We used a machine-learned model to estimate what the named method would give for every value below; these are not calculations or measurements. Some random noise has been added.

What does ML-estimated r2SCAN give for the segregation energy (best interface site versus semiconductor bulk, negative values favour pile-up) of the W interstitial where NbSn2 meets SiGe(110) (remark: an idealized interface)? -2.25 eV.
The energy of segregation (dopant at the optimal interface site minus dopant in the semiconductor) that ML-estimated r2SCAN assigns to an interface between K and Si(001) containing the Bi-on-Si substitution (remark: an idealized interface) is -1.9 eV.
In the case of the N_i defect at the interface of Si(001) with an overlayer of LaC2 (relaxed from COD 4124622) (remark: an idealized interface), the bulk-to-interface segregation energy from ML-estimated r2SCAN is -3.14 eV.
For the bulk-to-interface transfer energy (dopant energy at the best interface site minus that in the semiconductor) of substitutional Te at the interface that Ge(111) forms with Sn (remark: an idealized interface), ML-estimated r2SCAN yields about -2.38 eV.
When one F atom in an interstitial position at the interface of Pt2Ge on Si(111) (remark: an idealized interface) is treated with ML-estimated r2SCAN, the solute segregation energy (energy with the dopant at its preferred interface site less that with it in the semiconductor) is -0.7 eV.
The predicted segregation energy (best interface site versus semiconductor bulk, negative values favour pile-up) for a single Au interstitial where LaGa2 meets Si(001) (remark: an idealized interface), using ML-estimated r2SCAN, is -3.01 eV.
Note on a single vanadium interstitial at the buried interface of Nb2Se3-covered Si(110) (remark: an idealized interface): dopant segregation energy (best interface site relative to the semiconductor interior, negative if the interface is preferred) with ML-estimated r2SCAN is -1.69 eV.
The ML-estimated r2SCAN data give the bulk-to-interface segregation energy for HfSi2 on Ge(110) with a single B interstitial at the interface (remark: an idealized interface) as -3.11 eV.
The value we adopt for the ML-estimated r2SCAN interfacial dopant segregation energy of Mn at an interstitial site where Cd meets Si(001) (remark: an idealized interface) is -0.7 eV.
If ML-estimated r2SCAN is used for one Cl atom in an interstitial position where Sb meets Si(001) (remark: an idealized interface), the resulting best-site segregation energy is -4.3 eV.
